Estimates, from a fitted model

ML-estimated bulk modulus [GPa]
Al₀.₁Si₀.₉H₀.₀₁₉O₁.₉₈₄ 74
TbAu₂Ge₂ 105
Ga2O8PbSi2 74
BaZn₂ 30.1
Sr₃Ge₂O₇ [No. 14] 81
Cs5ZnReH14 13.8
Fe2.12Si0.88O4 141
Cs₀.₀₅IK₀.₉₅ 11.9
LaMn₀.₆₄Ga₀.₃₆O₃ 158
Rb₁.₉₂Cs₀.₀₈O₂ [No. 71] 29.6
Cd₃FeGeF₁₂ 78
HfAlCu 129
SbSe 39.8
Mn3N 149
Ta₂Zn₄O₉ 152
Sr2NiH2Se2O2 44.1
PtC 234
MoNbIr [No. 229] 281
Sc₂.₇Tb₀.₃CoSi₃ [No. 62] 112
Ni₂MgO₄ 172
BeCrH₂O₅ 30.3
LaFe2O5 144
CCrGeLiO₆ 91
BeSb 71